Learned estimates of DFT results for materials that may not exist (not first-principles results).

| compound | symmetry | theory | root-mean-square Fermi velocity [×10⁵ m/s] |
|---|---|---|---|
| Ir7Co7V14Ca | No. 38 | ML-DFT-r2SCAN | 1.70 |